{"compound": "amorphous SiO2/HfO2 with an oxide layer of 75% W and 25% Sc", "method": "ML-r²SCAN", "remark": "a learned potential made the glass; this method failed a lab check; the HfO2 is largely crystalline", "threshold shift [V]": -0.156}
{"compound": "stack with a mixed oxide of vanadium (75%) and calcium (25%) between amorphous SiO2 and amorphous HfO2", "method": "ML-r²SCAN", "remark": "a learned potential made the glass; this method failed a lab check; the HfO2 is largely crystalline", "threshold shift [V]": -0.361}
{"compound": "a-SiO2/yttrium oxide/a-HfO2 heterostructure", "method": "ML-r²SCAN", "remark": "a learned potential made the glass; this method failed a lab check; the HfO2 is largely crystalline", "threshold shift [V]": -0.389}
{"compound": "amorphous SiO2/HfO2 with a dipole layer of Bi oxide (3.6×10¹⁴ cations/cm²)", "method": "ML-r²SCAN", "remark": "a learned potential made the glass; this method failed a lab check; the HfO2 is largely crystalline", "threshold shift [V]": -0.719}
{"compound": "stack with a mixed oxide of beryllium (50%) and bismuth (50%) between amorphous SiO2 and amorphous HfO2", "method": "ML-r²SCAN", "remark": "a learned potential made the glass; this method failed a lab check; the HfO2 is largely crystalline", "threshold shift [V]": -0.409}
{"compound": "amorphous SiO2/HfO2 with an oxide layer of 75% Rb and 25% Tb", "method": "ML-r²SCAN", "remark": "a learned potential made the glass; this method failed a lab check; the HfO2 is largely crystalline", "threshold shift [V]": -1.712}
{"compound": "amorphous SiO2/HfO2 with an oxide layer of 75% Nd and 25% Be", "method": "ML-r²SCAN", "remark": "a learned potential made the glass; this method failed a lab check; the HfO2 is largely crystalline", "threshold shift [V]": -0.463}
{"compound": "amorphous SiO2/HfO2 with an oxide layer of 75% Li and 25% Ti", "method": "ML-r²SCAN", "remark": "a learned potential made the glass; this method failed a lab check; the HfO2 is largely crystalline", "threshold shift [V]": -0.780}
{"compound": "stack with a mixed oxide of aluminum (75%) and protactinium (25%) between amorphous SiO2 and amorphous HfO2", "method": "ML-r²SCAN", "remark": "a learned potential made the glass; this method failed a lab check; the HfO2 is largely crystalline", "threshold shift [V]": 0.114}
{"compound": "amorphous SiO2/HfO2 with an oxide layer of 50% Ca and 50% La", "method": "ML-r²SCAN", "remark": "a learned potential made the glass; this method failed a lab check; the HfO2 is largely crystalline", "threshold shift [V]": -0.789}
{"compound": "amorphous SiO2/HfO2 with a dipole layer of Sn oxide (3.6×10¹⁴ cations/cm²)", "method": "ML-r²SCAN", "remark": "a learned potential made the glass; this method failed a lab check; the HfO2 is largely crystalline", "threshold shift [V]": -0.016}
{"compound": "stack with a mixed oxide of thorium (75%) and cerium (25%) between amorphous SiO2 and amorphous HfO2", "method": "ML-r²SCAN", "remark": "a learned potential made the glass; this method failed a lab check; the HfO2 is largely crystalline", "threshold shift [V]": -0.440}